A machine-learned model estimated all of the following values to approximate the stated functional; they are not calculations or measurements. Some random noise has been added.

Here the stepwise interstitial binding energy for a monovacancy with four N substituted in its first shell in Si (Fd-3m) after capturing a single Zr interstitial (remark: all defects neutral) is given by ML-estimated HSE06 as 1.2 eV.
Estimated incremental interstitial binding energy for the N4V complex in germanium after capturing an interstitial Pt atom (remark: all defects neutral) (ML-estimated HSE06): about 0.8 eV.
With exchange and correlation described by ML-estimated HSE06, the incremental interstitial binding energy for the complex formed when Ta at an interstitial site joins the dopant-decorated vacancy Bi3V in Ge (remark: all defects neutral) is 1.3 eV.
Applied to a pair of adjacent defects in Si (Fd-3m) comprising Ga occupying one Si site and S substituting for Si, ML-estimated HSE06 gives the neutral complex binding energy as 1.44 eV.
Here the pair binding energy for one W atom in place of a host Si atom paired with the Bi_Si substitutional defect at nearest-neighbour distance in silicon (remark: all defects neutral) is given by ML-estimated HSE06 as 1.5 eV.
For a system consisting of Pd at a site normally held by Si adjacent to Ga occupying one Si site in SiGe (remark: all defects neutral), the ML-estimated HSE06 defect-defect binding energy is 0.3 eV.
For a system consisting of a single Na interstitial bound to a dopant-vacancy complex of composition N3V in Ge (Fd-3m), the ML-estimated HSE06 incremental binding energy (separate cluster and interstitial minus the combined complex, all neutral) is 3.4 eV.
Entry for the vacancy-dopant cluster TeBeV in silicon (remark: all defects neutral): ML-estimated HSE06 total vacancy-dopant binding energy = 4.5 eV.
When the P3AlV complex in germanium is treated with ML-estimated HSE06, the total binding energy (neutral cluster relative to all its separate neutral parts, positive if bound) is 4.8 eV.
